Machine-learning estimates, not calculations

At the ML-r2SCAN+rVV10 level, sillenite Bi12GeO20 (110) deposited on orthorhombic yttrium orthoaluminate (100) shows a work of separation of 1.38 J/m².
At the ML-r2SCAN+rVV10 level, α-W (110) deposited on tetragonal iron platinum (001) shows a work of separation of 5.73 J/m².
According to ML-r2SCAN+rVV10, α-Ti3SiC2 (0001) deposited on cubic HfRu (100) has a work of separation of 5.34 J/m².
According to ML-r2SCAN+rVV10, cubic niobium-tin (110) deposited on B2 TiRe (100) has a work of separation of 6.12 J/m².
According to ML-r2SCAN+rVV10, cubic BaNbO3 (110) deposited on orthorhombic potassium cuprate(III) (010) (remark: this method failed a lab check: work of separation) has a work of separation of 0.53 J/m².
At the ML-r2SCAN+rVV10 level, Immm Nb3B4(101) on I4/mmm La2BiO2(101) shows a work of separation of 2.11 J/m².
According to ML-r2SCAN+rVV10, fluorite-type dysprosium dihydride (110) deposited on rhombohedral KNdS2 (10-14) (remark: this method failed a lab check: work of separation) has a work of separation of 0.77 J/m².
According to ML-r2SCAN+rVV10, cubic MgAg (111) deposited on cubic calcium sulfide (100) (remark: this method failed a lab check: work of separation) has a work of separation of 0.84 J/m².
According to ML-r2SCAN+rVV10, barium (110) on top of B-ended dimolybdenum boride (001) (remark: this method has passed no lab check, and failed one on pairs that react) has a work of separation of 2.2 J/m².
According to ML-r2SCAN+rVV10, hexagonal LaZn5 (10-10) deposited on cubic lutetium monosulfide (100) has a work of separation of 1.39 J/m².
At the ML-r2SCAN+rVV10 level, cubic trivanadium silicide (100) deposited on hexagonal barium nickelate (11-20) (remark: this method failed a lab check: work of separation) shows a work of separation of 4.47 J/m².
At the ML-r2SCAN+rVV10 level, P4/nmm SnO(001) on Pnnm InS(100) shows a work of separation of 0.25 J/m².
At the ML-r2SCAN+rVV10 level, P6/mmm YCo5(11-21) on I4/mmm VNi3(101) shows a work of separation of 4.64 J/m².
At the ML-r2SCAN+rVV10 level, cubic LaZn (110) deposited on cubic Mo3Ga (100) shows a work of separation of 3.14 J/m².
At the ML-r2SCAN+rVV10 level, tetragonal strontium orthotitanate (001) deposited on anti-PbCl2-type cesium sulfide (001) shows a work of separation of 0.32 J/m².
According to ML-r2SCAN+rVV10, cubic scandium monosulfide (100) deposited on cubic silver bromide (100) (remark: this method failed a lab check: work of separation) has a work of separation of 1.04 J/m².
At the ML-r2SCAN+rVV10 level, orthorhombic platinum silicide (100) deposited on hexagonal nickel arsenide (10-10) shows a work of separation of 1.97 J/m².
According to ML-r2SCAN+rVV10, chalcopyrite CuBS2 (101) deposited on cubic potassium hexachlorostannate (100) has a work of separation of 0.35 J/m².
According to ML-r2SCAN+rVV10, Cu3Au (111) on top of Ta-ended ditantalum boride (001) (remark: this method has passed no lab check, and failed one on pairs that react) has a work of separation of 3.99 J/m².
At the ML-r2SCAN+rVV10 level, tetragonal diiron boride (101) deposited on hexagonal molybdenum monocarbide (10-10) shows a work of separation of 4.57 J/m².
According to ML-r2SCAN+rVV10, nickel (001) on top of cobalt monosilicide (110) (remark: this method has passed no lab check, and failed one on pairs that react) has a work of separation of 4.18 J/m².
At the ML-r2SCAN+rVV10 level, hexagonal rhenium (10-10) deposited on orthorhombic Ta3S2 (010) shows a work of separation of 2.01 J/m².
At the ML-r2SCAN+rVV10 level, tantalum nitride (10-11) (P-6m2) deposited on NaCl-type ThGe (100) shows a work of separation of 2.82 J/m².
At the ML-r2SCAN+rVV10 level, monoclinic barium dititanate (10-1) deposited on monoclinic yttrium disilicate (110) shows a work of separation of 1.41 J/m².
According to ML-r2SCAN+rVV10, hexagonal terbium (10-10) deposited on α-Pt2Si (101) has a work of separation of 3.8 J/m².
At the ML-r2SCAN+rVV10 level, cubic scandium monosulfide (100) deposited on spinel magnesium scandium sulfide (110) (remark: this method failed a lab check: work of separation) shows a work of separation of 0.59 J/m².
According to ML-r2SCAN+rVV10, antiperovskite Na3OCl (100) deposited on orthorhombic AlO2H (100) has a work of separation of 1.06 J/m².
According to ML-r2SCAN+rVV10, rhombohedral Ca2PI (10-14) deposited on cubic MgSe2 (110) has a work of separation of 0.95 J/m².
According to ML-r2SCAN+rVV10, hexagonal ZrNi3 (0001) deposited on hexagonal thulium (0001) has a work of separation of 3.68 J/m².
According to ML-r2SCAN+rVV10, Fd-3m LuRh2(100) on C2/m CuAl(001) has a work of separation of 3.72 J/m².
According to ML-r2SCAN+rVV10, tetragonal Sr3Ti2O7 (001) deposited on tetragonal strontium peroxide (001) has a work of separation of 0.55 J/m².
At the ML-r2SCAN+rVV10 level, tetragonal Mo3B2 (100) deposited on α-W (110) shows a work of separation of 5.55 J/m².